These calculated values have been blurred a little, so none is exact.

Approximate r2SCAN with HSE06 band edges predicts the φBn for the 3C-SiC(110)/Ti3Cu4 interface (remark: this method failed its lab check) to be 0.04 eV.
Based on approximate r2SCAN with HSE06 band edges, the φBn for the AlN(0001)/ZrGe interface (remark: this method failed its lab check) is estimated at about 2.61 eV.
Method: approximate r2SCAN+rVV10 with HSE06 band edges; property: φBn; structure: Au(111) on a Zr-terminated CaZrO3(010) (orthorhombic perovskite structure) substrate; value: 2.75 eV.
For a system consisting of the Si(001)/TiSe interface (remark: this method failed its lab check), the approximate r2SCAN with HSE06 band edges φBn is 0.94 eV.
The approximate r2SCAN+rVV10 with HSE06 band edges functional places the φBn for a film of NbIr3(110) on Gd2O3(110) (remark: this method failed a lab check: a barrier's change between two metals on one substrate; 4f levels left out) at 1.73 eV.
Going by approximate r2SCAN+rVV10 with HSE06 band edges, the φBn for a film of Tl(0001) on LaGaO3(110) (remark: this method failed a lab check: a barrier's change between two metals on one substrate) should be about 1.43 eV.
The table lists the approximate r2SCAN with HSE06 band edges φBn for the CdZnTe2(110)/Nb3Au2 interface (remark: this method failed its lab check) as 0.72 eV.
When the Ga2AsP(110)/HfAl3 interface (remark: this method failed its lab check) is treated with approximate r2SCAN with HSE06 band edges, the φBn is 1.14 eV.
If you need the φBn for the AlN(10-10)/NbPt2 interface (remark: this method failed its lab check), approximate r2SCAN with HSE06 band edges gives about 2.17 eV.
